{"formula": "LaRh3/H-terminated diamond(100) Schottky contact", "xc": "ML-r2SCAN meta-GGA", "interface energy [J/m^2]": 1.33}
{"formula": "Y3AsO7", "sg": "Cmcm, orthorhombic", "xc": "ML-r2SCAN meta-GGA", "remark": "without LO-TO splitting", "top zone-centre optical mode [1/cm]": 780}
{"formula": "monolayer MoSi2N4 on Rh(100)", "xc": "ML-r²SCAN+rVV10 with HSE06 band edges", "remark": "this method failed a lab check", "n-type Schottky barrier height [eV]": 0.40}
{"formula": "LaPd2F11", "sg": "I4/mcm, tetragonal", "xc": "ML-PBEsol+U", "electronic contribution to the dielectric constant": 3.15}
{"formula": "Na2SbO4", "sg": "I4/mmm, tetragonal", "xc": "ML-r2SCAN meta-GGA", "bulk modulus B_0 [GPa]": 82}
{"formula": "Li3Ga6CoAg3S13", "sg": "Pmma", "xc": "ML-r²SCAN+rVV10", "remark": "without LO-TO splitting", "top zone-centre optical mode [1/cm]": 432}
{"formula": "Ba3Ca3SnBi4", "sg": "P-3m1, trigonal", "case": "Bi monovacancy", "xc": "ML-HSE06 hybrid DFT", "remark": "further charges may be stable", "(0/+) defect level above the top of the valence band [eV]": 0.71}
{"formula": "orthorhombic Zr2Se(100) contact to cubic GaAs(100)", "xc": "ML-r²SCAN+rVV10 with HSE06 band edges", "remark": "this method failed a lab check", "n-type Schottky barrier height [eV]": 0.78}